Wherever a method is named below, the value is a machine-learned estimate of what it would give, not a calculation or measurement. Some random noise has been added.

Question: For interstitial N attached to a dopant-vacancy complex of composition SbV in Si-I, what is the interstitial detachment energy (cost of moving the added interstitial far from the cluster, all species neutral) in ML-predicted HSE06? Answer: 3.7 eV.
Using ML-predicted HSE06, we find that the binding energy (positive if they attract) (between neutral defects) for the Ti(i)–W(i) center in Ge is 1.5 eV.
The ML-predicted HSE06 functional places the pairing energy (neutral defects, energy released on pairing) for the complex formed by niobium replacing germanium and rhenium replacing silicon in zinc-blende SiGe (F4̄3m, ordered alloy structure) at 2.50 eV.
Evaluating the E_bind (neutral pair from neutral constituents, positive if bound) for H on Si's site next to interstitial Co in zinc-blende SiGe (F-43m, an ordered alloy) with ML-predicted HSE06 gives 2.4 eV.
For the defect in diamond cubic silicon made by adding an interstitial Mn atom to a single Ga2V defect, the trapping energy (energy released when the neutral cluster binds one more neutral interstitial) expected from ML-predicted HSE06 is 2.2 eV.
The short answer is that the ML-predicted HSE06 pair binding energy (> 0 is attractive) for neutral defects for interstitial Cu next to interstitial Na in zinc-blende SiGe (F-43m, an ordered alloy) is 1.08 eV.
The ML-predicted HSE06 number for the incremental interstitial binding energy of the Zr interstitial held at the Sn4V complex in diamond cubic Si (Fd-3m) (remark: all defects neutral) is 1.22 eV.
Evaluating the complex binding energy (isolated defects minus complex) for neutral defects for Be on Si's site next to interstitial Sc in diamond cubic Si (Fd-3m) with ML-predicted HSE06 gives 2.3 eV.
For a vacant site bordered by two N and one C in substitutional positions in Ge, the total complex binding energy (summed formation energies of the neutral constituents minus that of the neutral cluster) at the ML-predicted HSE06 level of theory is about 3.6 eV.
In the case of the Ba–Ta complex (Ba_Si–Ta_i) in diamond cubic Si, the Eb (neutral defects, energy released on pairing) from ML-predicted HSE06 is 2.8 eV.
Based on ML-predicted HSE06, the trapping energy (energy released when the neutral cluster binds one more neutral interstitial) for the vacancy-centred Zn2V cluster in germanium after capturing interstitial Nb is estimated at about 2.7 eV.
The ML-predicted HSE06 data give the binding energy (energy cost of separating the pair) for neutral defects for Li on the Ge site paired with Mn on the Ge site in zinc-blende Si0.5Ge0.5 (atomically ordered alloy) as about 0.99 eV.
What does ML-predicted HSE06 give for the pairing energy (positive means attraction) for neutral pair from neutral constituents of Ba on Si's site next to Hf on Ge's site in zinc-blende SiGe (F-43m, an ordered alloy)? 2.4 eV.
In the case of the (Nb_{Ge} + S_{Ge}) complex in zincblende Si0.5Ge0.5 (ordered alloy), the binding energy Eb (neutral defects, > 0 is attractive) from ML-predicted HSE06 is 0.8 eV.
Our ML-predicted HSE06 estimate of the binding energy (positive if they attract) (between neutral defects) for a pair made of a vanadium interstitial defect and a vanadium interstitial defect in zincblende SiGe (alloy with ordered site occupancy) is 0.7 eV.
For the incremental binding energy (separate cluster and interstitial minus the combined complex, all neutral) of the defect in silicon-I made by adding a single F interstitial to the dopant-decorated vacancy Be2V, ML-predicted HSE06 yields about 3.1 eV.
Result for a complex of Zn in an interstitial position and Cl in an interstitial position in germanium, ML-predicted HSE06 level, association energy (positive = bound) for neutral defects: 0.7 eV.
